# Learned estimates of DFT results for real and hypothetical materials (not calculations)

Calculations on β-Al0.5In0.5GaO3/β-Al0.75In0.25GaO3 on β-AlIn0.25Ga0.75O3(−201) with an ML model of a dielectric-dependent hybrid + SOC (remark: this method failed a lab check) yield an electron barrier from the first layer into the second of 0.43 eV.
Calculations on Ag3Pd4Sc (space group I4/mmm, No. 139) with ML-r²SCAN yield a plasma frequency of 4.34 eV.
Calculations on Al-site vanadium in Ta3AlN6 (space group I4_1/amd, No. 141) with ML-r2SCAN with HSE06 band edges (remark: further charges may be stable) yield a transition level above valence band (0/-1) of 1.76 eV.
With ML-r2SCAN+rVV10, we obtain for glassy Te-Al-Nb-O (cation ratio Te:Al:Nb = 42:41:17) (remark: a learned potential made the glass) a Young's modulus of 71 GPa.
With ML-r²SCAN, we obtain for Ta3Pt on amorphous SiO2 (remark: a learned potential made the glass; this method failed a lab check) an effective work function of 4.15 eV.
Calculations on AlPt3Ni (space group Cmcm, No. 63) with ML-LDA yield a bulk modulus of 263 GPa.
With ML-r2SCAN+rVV10, we obtain for Mg2Al2Te5 (2L) (remark: this method failed a lab check) a work of separation of 0.227 J/m².
Calculations on the (100) surface of ScGe2Zn (space group Cmmm) with an ML model of the study of adsorption in HSE06+D4 (starting from r2SCAN's structures) yield an adsorption energy of O by HSE06+D4 of -1.22 eV.
Calculations on the (102) facet of Sn9Te10 (space group P4/mmm, No. 123) with ML-r²SCAN yield a surface energy of 0.20 J/m2.
Calculations on Al0.25In0.75As/In0.6875Ga0.3125As0.875Sb0.125 (substrate: In0.875Ga0.125As(001)) with ML-HSE06 + SOC (remark: this method failed a lab check) yield an electron barrier from the first layer into the second of -0.28 eV.
Calculations on the (010) surface of La3Y3Ga2Cu4Ge8 (space group Pmn21) with ML-r²SCAN yield an adsorption energy of H by r2SCAN of -0.43 eV.
Calculations on monoclinic Te2O5(001)/cubic Si(110), coincidence cell 2 with ML-r2SCAN+rVV10 with HSE06 band edges yield a valence offset (film less substrate) of -2.27 eV.